| Crystal | Method | Remark | Hole barrier from the first layer into the second [eV] |
|---|---|---|---|
| junction between Hg₀.₃₇₅Zn₀.₆₂₅S and Ge, (001) orientation, at the in-plane lattice constant of ZnSe₀.₉₃₇₅Te₀.₀₆₂₅ | ML-HSE06+SOC | this method failed a lab check | -1.50 |
| junction between In₀.₇₅Ga₀.₂₅As₀.₁₈₇₅P₀.₈₁₂₅ and AlP, (001) orientation, at the in-plane lattice constant of InP | ML-HSE06+SOC | this method failed a lab check | 0.30 |
| junction between MgS and GaP, (001) orientation, at the in-plane lattice constant of InP | ML-HSE06+SOC | this method failed a lab check | -2.05 |
| InAs0.375P0.625/AlAs0.5Sb0.5 on InP(110) | ML-HSE06+SOC | this method failed a lab check | -0.16 |
| Hg0.1875Cd0.8125S/Al0.3125Ga0.6875As on GaSb(001) | ML-HSE06+SOC | this method failed a lab check | -1.13 |
| Zn0.6875Cd0.3125Se/Zn0.8125Cd0.0625Mg0.125Se on Ge(110) | ML-HSE06+SOC | this method failed a lab check | 0.19 |
| In0.9375Ga0.0625As/In0.4375Al0.5625As0.6875Sb0.3125 on InP(001) | ML-HSE06+SOC | this method failed a lab check | -0.02 |
| junction between Al₀.₄₃₇₅Ga₀.₅₆₂₅As₀.₇₅P₀.₂₅ and Ge, (110) orientation, at the in-plane lattice constant of GaAs | ML-HSE06+SOC | this method failed a lab check | -0.97 |
| junction between InAs and Hg₀.₁₈₇₅Cd₀.₈₁₂₅S₀.₆₈₇₅Se₀.₃₁₂₅, (001) orientation, at the in-plane lattice constant of InP | ML-HSE06+SOC | this method failed a lab check | 1.07 |
| junction between In₀.₆₈₇₅Al₀.₃₁₂₅As₀.₈₇₅P₀.₁₂₅ and In₀.₃₁₂₅Al₀.₆₈₇₅Sb, (001) orientation, at the in-plane lattice constant of InP | ML-HSE06+SOC | this method failed a lab check | -0.88 |
| junction between MgSe₀.₂₅Te₀.₇₅ and AlAs₀.₁₂₅Sb₀.₈₇₅, (001) orientation, at the in-plane lattice constant of GaSb | ML-HSE06+SOC | this method failed a lab check | -1.20 |
| junction between GaAs₀.₃₁₂₅Sb₀.₆₈₇₅ and AlAs₀.₂₅Sb₀.₇₅, (001) orientation, at the in-plane lattice constant of GaSb | ML-HSE06+SOC | this method failed a lab check | 0.48 |
| Zn0.4375Cd0.5625Se/In0.9375Ga0.0625P on InP(001) | ML-HSE06+SOC | this method failed a lab check | -0.37 |
| junction between In₀.₁₂₅Ga₀.₈₇₅P and Al₀.₁₈₇₅Ga₀.₈₁₂₅As₀.₈₇₅P₀.₁₂₅, (001) orientation, at the in-plane lattice constant of In₀.₅Ga₀.₅P | ML-HSE06+SOC | this method failed a lab check | -0.18 |
| junction between Zn₀.₁₈₇₅Cd₀.₈₁₂₅Se and GaAs, (001) orientation, at the in-plane lattice constant of InP | ML-HSE06+SOC | this method failed a lab check | -0.89 |
| junction between AlP₀.₇₅Sb₀.₂₅ and Al₀.₆₈₇₅Ga₀.₃₁₂₅As₀.₅₆₂₅P₀.₄₃₇₅, (110) orientation, at the in-plane lattice constant of Si₀.₇₅Ge₀.₂₅ | ML-HSE06+SOC | this method failed a lab check | 0.33 |
| junction between CdS₀.₄₃₇₅Se₀.₅₆₂₅ and InAs₀.₈₇₅Sb₀.₁₂₅, (001) orientation, at the in-plane lattice constant of MgSe₀.₆₈₇₅Te₀.₃₁₂₅ | ML-HSE06+SOC | this method failed a lab check | -1.12 |
| Al0.125Ga0.875As/In0.25Al0.5625Ga0.1875As on In0.4375Ga0.5625P(001) | ML-HSE06+SOC | this method failed a lab check | 0.14 |
| junction between GaSb and AlP₀.₃₇₅Sb₀.₆₂₅, (001) orientation, at the in-plane lattice constant of GaAs | ML-HSE06+SOC | this method failed a lab check | 0.90 |
| In0.1875Al0.6875Ga0.125As/Al0.8125Ga0.1875P on GaAs(001) | ML-HSE06+SOC | this method failed a lab check | 0.48 |
| junction between GaAs₀.₅Sb₀.₅ and In₀.₆₈₇₅Al₀.₃₁₂₅As₀.₆₈₇₅Sb₀.₃₁₂₅, (001) orientation, at the in-plane lattice constant of GaSb | ML-HSE06+SOC | this method failed a lab check | 0.33 |
| junction between GaAs and Al₀.₆₂₅Ga₀.₃₇₅As, (110) orientation, at the in-plane lattice constant of InP | ML-HSE06+SOC | this method failed a lab check | 0.34 |
| junction between AlSb and In₀.₆₈₇₅Al₀.₃₁₂₅As₀.₆₈₇₅Sb₀.₃₁₂₅, (001) orientation, at the in-plane lattice constant of InAs | ML-HSE06+SOC | this method failed a lab check | 0.08 |
| junction between In₀.₀₆₂₅Al₀.₄₃₇₅Ga₀.₅N and Al₀.₅Ga₀.₅N, (0001) orientation, at the in-plane lattice constant of Al₀.₁₈₇₅Ga₀.₈₁₂₅N | ML-HSE06+SOC | this method failed a lab check | 0.12 |